| Formula | Space group | Method | Predicted minimum direct energy gap [eV] |
|---|---|---|---|
| Y2Na7H11Se22 | No. 6 | ML-DFT (r2SCAN) | 1.6 |
| PbGa3Cs8S3O9 | No. 12 | ML-DFT (r2SCAN) | 1.0 |
| Ba6N3BrF2 | No. 164 | ML-hybrid DFT (HSE06) | 1.9 |
| RbYSe2O6 | No. 186 | ML-hybrid DFT (HSE06) | 6.1 |